Neural-network predictions for real and hypothetical materials.

TaCu2Se2Pt (P21/m, no. 11)
functional: ML-r2SCAN+rVV10
imaginary part of the interband dielectric function at 1 eV: 10.2

Ag2HgGeS4 (I-42m), interstitial H
functional: ML-DFT-HSE06
remark: further charges may be stable
donor level (+1/0) below Ec: 0.01 eV